Estimated by a model fitted to DFT

silicon, Cu at an interstitial site immediately neighbouring As at a site normally held by Si by ML-HSE06 (remark: shallow levels aren't counted) -> transition level above valence band (+1/0) 0.76 eV
MgO, Mg-site Cu with an adjacent Mg vacancy [-3], rock-salt by surrogate HSE06 -> migration barrier 1.87 eV
α-Al2O3 (R-3c), Cl at a site normally held by O immediately neighbouring one Cd atom in place of a host Al atom by ML-predicted HSE06 (remark: shallow levels aren't counted) -> transition level above valence band (0/-2) 8.04 eV
α-quartz GeO2 (P3121), complex of Cd substituting for Ge and La substituting for Ge by ML-estimated HSE06 (remark: shallow levels aren't counted) -> -2/-3 level, VBM-referenced 3.84 eV
germanium, one O atom in an interstitial position in the first coordination shell of substitutional Ga on the Ge site by surrogate HSE06 -> charge-neutral pair binding energy 0.12 eV
wurtzite AlN, As on N's site next to C on N's site by estimated HSE06 -> energy lowering upon pairing, As_N(+1) + C_N(+1) → As_N–C_N(+2) 1.78 eV
monoclinic HfO2, complex of substitutional P on the O site and a single Li interstitial at nearest-neighbour separation by estimated HSE06 -> binding energy of the +6 complex -0.64 eV
ZnSe, interstitial W atom, q = +1, zinc-blende by surrogate HSE06 -> migration enthalpy 1.05 eV
wurtzite ZnO, Ca on Zn's site next to interstitial H by surrogate HSE06 -> binding energy (positive if they attract) (Fermi level at mid-gap) 0.23 eV
zinc-blende GaAs, Sr_Ga-Mn_i pair by estimated HSE06 (remark: shallow levels aren't counted) -> transition level above valence band (+1/0) 0.67 eV
beta-Si3N4, single Te atom replacing N in the first coordination shell of the C-on-Si substitution by ML-estimated HSE06 -> binding energy (positive if they attract) (C_Si(0) + Te_N(+1) → C_Si–Te_N(+1)) 1.99 eV
SiGe, ordered as zinc blende (the real alloy is random), nearest-neighbour pair of a single Mg atom replacing Ge and P substituting for Si by ML-HSE06 (remark: shallow levels aren't counted) -> transition level above valence band (+1/-1) 0.04 eV
monoclinic ZrO2 (P21/c), K at an interstitial site and Ta substituting for Zr on neighbouring sites by ML-estimated HSE06 (remark: shallow levels aren't counted) -> transition level for +2/+1 relative to the VBM 4.35 eV
orthorhombic Si2N2O, substitutional chlorine on the oxygen sublattice next to a cobalt atom at an interstitial site by ML-predicted HSE06 -> association energy for Cl_O(-1) + Co_i(+1) → Cl_O–Co_i(0) 1.49 eV
tetragonal SrTiO3 (I4/mcm), O interstitial and a single Ni interstitial side by side by ML-HSE06 -> neutral-state association energy 0.77 eV
bulk 2H-WSe2, La-on-W substitution directly beside Sn on the W sublattice by ML-predicted HSE06 -> binding energy of the complex formed via La_W(0) + Sn_W(0) → La_W–Sn_W(0) 0.65 eV